These calculated values have been blurred a little, so none is exact

Task: estimate the approximate HSE06 result for diffusion of interstitial lithium in gallium mononitride (1+ charge state).
Answer: migration barrier (along [0 0 1]) 1.04 eV

Q: What does approximate r2SCAN give for Fe migration by the interstitial mechanism in Y3Al5O12 in Ia-3d (garnet, charge +3, unpaired electrons: 5)?
A: The migration barrier (in all three dimensions) is 0.83 eV.

Q: What does approximate r2SCAN give for migration of the Ta(Ti)–V(Ti) pair in anatase titanium(IV) oxide in I4_1/amd, tetragonal (3- charge state) (remark: The r2SCAN search in 96 sites also met a path whose top is at only about 2.3 eV)?
A: The migration barrier (along [1 0 0]) is 2.76 eV.

Q: What does approximate r2SCAN give for S migration by the vacancy mechanism in ZrO2 in P21/c (monoclinic, on O's site, paired with a vacancy of O, charge +2)?
A: The migration barrier (within the (1 0 0) plane) is 2.55 eV.

Q: What does approximate r2SCAN give for Hf migration by the interstitial mechanism in BeO in P63mc (wurtzite, charge +4)?
A: The migration barrier (within the (0 0 1) plane) is 2.52 eV.

Task: estimate the approximate HSE06 result for diffusion of interstitial tantalum in ordered ferroelectric hafnium zirconate in Pc, monoclinic (2+ charge state, unpaired electrons: 1).
Answer: migration barrier (along [0 0 1]) 2.48 eV

Task: estimate the approximate r2SCAN result for diffusion of interstitial helium in molybdenum.
Answer: migration barrier (in all three dimensions) 0.05 eV

Task: estimate the approximate HSE06 result for diffusion of interstitial tantalum in zinc blende boron nitride in F-43m, cubic (2+ charge state, unpaired electrons: 1).
Answer: migration barrier (in all three dimensions) 1.71 eV

Q: What does approximate r2SCAN give for diffusion of interstitial lanthanum in aluminium arsenide (3+ charge state) (remark: In r2SCAN a form with the displaced host atom further from the guest, or the host further rearranged, lies up to 0.2 eV below the lowest compact form)?
A: The migration barrier (in all three dimensions) is 0.38 eV.